A fitted model's guesses for possibly hypothetical materials.

Q: What does ML-r²SCAN give for NaLa3CdO6 (R-3c) (at 300 K)?
A: The isotopically pure lattice thermal conductivity is 4 W/(m K).

Q: What does ML-HSE give for Cs2CaCdAs2 (P-4m2)?
A: The electronic permittivity is 6.7.

Q: What does ML-r²SCAN give for orthorhombic BeHg2ZnO4 (#74)?
A: The shear modulus is 29 GPa.

Q: What does ML-r2SCAN with hybrid band edges give for the amorphous Hf0.8Gd0.2O1.9/Si interface (remark: a learned potential made the glass; this method failed a lab check)?
A: The electron barrier is 1.6 eV.

Task: estimate the ML-r2SCAN+rVV10 with HSE06 band edges result for a S vacancy (V_S) in orthorhombic YAgS2 (#63) (Δμ at the growth limit of lowest defect ΔHf) (remark: further charges may be stable).
Answer: formation energy with Fermi level in mid gap 2.5 eV

Task: estimate the ML-r2SCAN+rVV10 result for amorphous Ti79Nb16Ta5 oxide (remark: a learned potential made the glass).
Answer: Young's modulus 113 GPa

Task: estimate the ML-DD-RSH-CAM result for Sc-site Si (Si_Sc) in tetragonal InScSb2 (#122) (remark: further charges may be stable).
Answer: transition level above valence band (+1/0) 1.2 eV

Q: What does ML-HSE give for monoclinic yttrium monosilicate (Y2SiO5) (#15)?
A: The electronic permittivity is 3.1.